Estimated by a model fitted to DFT

* wurtzite GaN (P63mc), nearest-neighbor pair of an Y atom occupying a Ga site and C replacing a Ga atom: ML-predicted HSE06 fixed-charge binding energy for C_Ga(+2) + Y_Ga(0) → C_Ga–Y_Ga(+2) 0.79 eV
* 4H-SiC (P63mc), Be_Si-Y_C complex: ML-predicted HSE06 neutral complex dissociation energy 4.39 eV
* silicon, complex of In substituting for Si and a Cl interstitial: ML-estimated HSE06 binding energy (positive if they attract) (In_Si(-1) + Cl_i(+1) → In_Si–Cl_i(0)) 0.73 eV
* wurtzite AlN, Ca in place of one Al atom beside As in place of one Al atom: ML-predicted HSE06 binding energy with the Fermi level at mid-gap 1.3 eV
* beta-Si3N4, 1NN complex of one Ga atom in place of a host Si atom with an interstitial C atom: ML-estimated HSE06 stabilization energy of the pair in Ga_Si(-1) + C_i(+2) → Ga_Si–C_i(+1) 1.72 eV
* bixbyite In2O3, nearest-neighbour pair of substitutional Cl on the O site and interstitial C: ML-predicted HSE06 binding energy for Cl_O(+1) + C_i(+4) → Cl_O–C_i(+5) -1.52 eV
* monoclinic HfO2 (P21/c), N atom occupying an O site next to Sc at a Hf site: surrogate HSE06 fixed-charge binding energy (q = +4) 1.66 eV
* MgO (Fm-3m), substitutional B on the Mg site in the first coordination shell of Hf at a site normally held by Mg: surrogate HSE06 energy lowering upon pairing, B_Mg(+1) + Hf_Mg(+1) → B_Mg–Hf_Mg(+2) 0.53 eV
* diamond-cubic Ge (Fd-3m), 1NN complex of the V_Ge defect with an interstitial Cu atom: surrogate HSE06 binding energy associated with v_Ge(-4) + Cu_i(+1) → v_Ge–Cu_i(-3) 1.71 eV
* ceria (CeO2) (Fm-3m), Cd on the Ce site next to a C interstitial: estimated HSE06 E_B (neutral) 5.33 eV
* α-quartz SiO2, Li_i defect as a nearest neighbour of C on the Si sublattice: surrogate HSE06 energy released by the reaction C_Si(+1) + Li_i(+1) → C_Si–Li_i(+2) -0.51 eV
* monoclinic ZrO2, one Ti atom in place of a host Zr atom directly beside the Ti_Zr substitutional defect: surrogate HSE06 binding energy at E_F = mid-gap 0.11 eV